Rough figures, taken from calculations and perturbed at random

zircon-type HfSiO4, Y in place of one Hf atom beside P substituting for Si by approximate HSE06 -> binding energy for all-neutral constituents 6.45 eV
h-BN (space group P63/mmc), V_B defect with C occupying one B site as its nearest neighbour by approximate HSE06 (remark: v_B can rearrange into a lower defect) -> E_B (neutral) 3.91 eV
wurtzite GaN (space group P63mc), Mn on Ga's site next to P on N's site by approximate HSE06 -> binding energy of the complex formed via Mn_Ga(0) + P_N(0) → Mn_Ga–P_N(0) 0.55 eV
monoclinic ZrO2 (space group P21/c), N occupying one O site immediately neighbouring a single Sc atom replacing Zr by approximate HSE06 (remark: N_O–Sc_Zr(0) is lower with its parts further apart) -> neutral-state association energy 2.3 eV
Si-I, Bi_Si-Cl_i complex by approximate HSE06 -> binding energy (positive if they attract) (Fermi level at the conduction band's bottom) 0.7 eV
wurtzite AlN (space group P63mc), Ca_Al-Mg_Al complex by approximate HSE06 -> binding energy of the complex formed via Ca_Al(+1) + Mg_Al(0) → Ca_Al–Mg_Al(+1) 1.08 eV
zinc-blende ZnSe, complex of a Cl_Se substitution and a V_Zn vacancy by approximate HSE06 (remark: the host may rearrange around Cl_Se–v_Zn(+1); the host may rearrange around v_Zn(+1)) -> Fermi-level-dependent binding energy at the valence band's top 0.48 eV
alpha-quartz SiO2 (space group P3221), P_Si-O_i complex by approximate HSE06 -> binding energy (attraction positive) for P_Si(+1) + O_i(0) → P_Si–O_i(+1) -0.22 eV